# Surrogate-model predictions for materials that may not exist

1. TaPt3 (Pm-3m), (211) surface: ML-r2SCAN meta-GGA workfunction 4.9 eV
2. titanium in platinum at 900 K: ML-r2SCAN meta-GGA GB segregation free energy 0.0 eV
3. Na9Dy2Bi5Se18 (Pnma): ML-r2SCAN meta-GGA B0 32 GPa
4. H5C13NCl5O4 (P-1): ML-r2SCAN meta-GGA electron effective mass 8 mₑ
5. Ra2Mo6C3Cl10 (I-42d): ML-GW (G₀W₀@r2SCAN) estimated electronic band gap 2.3 eV
6. Zr3Cd2C (Cmmm): ML-r2SCAN meta-GGA resistivity ρ at 300 K 52 uOhm cm
7. monolayer Bi2Te3 in contact with Co(10-10): ML-r2SCAN+rVV10 Wad (unrelaxed) 2.2 J/m2
8. Rb18Ti4O17 (P-1): ML-r2SCAN meta-GGA E_f -2.1 eV atom⁻¹
9. PdSiSe3 (C2/m): ML-r2SCAN+rVV10 estimated electronic band gap 1.1 eV
10. Zr6MoAu (P-4m2): ML-r2SCAN meta-GGA shear modulus μ 37 GPa
11. Sc3AgIn5 (P-62m), In/Ag site exchange, charge: 0: ML-r2SCAN meta-GGA close anti-site pair energy 0.4 eV
12. Mn4Sn4GePbO16 (C2): ML-r2SCAN+U estimated electronic band gap 0.9 eV
13. manganese (Im-3m), dilute limit of Te doping: ML-r2SCAN meta-GGA solution energy relative to the elemental solute 0.6 eV
14. SrCa2Sn3As6 (Pm-3m): ML-r2SCAN meta-GGA E_f -0.6 eV atom⁻¹
15. CoIr (P4/mmm): ML-r2SCAN meta-GGA shear modulus μ 144 GPa
16. CuK3Se5 (P1), neutral missing Cu atom (v_{Cu}), μ_Cu at the Cu-rich limit: ML-r2SCAN+rVV10 E_form 0.8 eV